# Estimates from a network trained on simulations for possibly hypothetical materials (not first-principles results)

| Crystal | Symmetry | Case | Method | Remark | Result |
|---|---|---|---|---|---|
| Ag2Al2GeP2Se11 | P-1 | neutral selenium vacancy, Se-rich regime | ML-r²SCAN+rVV10 | - | defect formation energy 1.12 eV |
| amorphous Ti0.73La0.27O1.865 | - | - | ML-r²SCAN with HSE06's shift | a learned potential made the glass; this method failed a lab check | estimated Tauc-plot optical bandgap 4.24 eV |
| ErTi15Mo7C10 | Cmc21 | - | ML-DFT (r2SCAN) | - | modulus of rigidity (G) 109 GPa |
| O11Ta2Te2 | Imm2 | - | ML-PBE0 | - | ΔHf -1.81 eV atom⁻¹ |
| PtS2Sr3 (001) surface | Immm | - | ML-r²SCAN+rVV10 | - | E_surf 0.64 J m-2 |
| RbCuTeS3 | Cm | - | ML-r²SCAN+rVV10 | - | bulk modulus K 23.9 GPa |
| Cd5N6Ti2 (11-1) surface | C2/c | - | ML-DFT (r2SCAN) | - | IP 4.56 eV |
| ZnxCd1−xSe (x = 0.375)–In0.375Al0.3125Ga0.3125As heterointerface, strained to Ge (001) | - | - | ML-HSE06 with spin–orbit coupling | this method failed a lab check | valence-band offset (Zn0.375Cd0.625Se minus In0.375Al0.3125Ga0.3125As) -0.68 eV |
| AgSe | F-43m | (110) surface | ML-r²SCAN+rVV10 | - | E_surf 0.38 J m-2 |
| Li3Sb(111) covered by NbGe2(0001) | - | - | ML-r²SCAN+rVV10 with HSE06 band edges | this method failed a lab check | Schottky barrier to the conduction band 0.69 eV |
| CoVTe6 | P-1 | - | ML-hybrid DFT (HSE06) | - | estimated VBM–CBM gap 0.00 eV |
| Pm-3m ScF3(110) on Pnma LaRhO3(100) | - | - | ML-r²SCAN+rVV10 with HSE06 band edges | - | valence-band offset (ScF3 minus LaRhO3) -4.59 eV |